hexagonal Mn5Ge3 (0001)/orthorhombic PtGeSe (010) stack by ML-r²SCAN+rVV10 (remark: this method failed a lab check) → work of separation 1.81 J/m2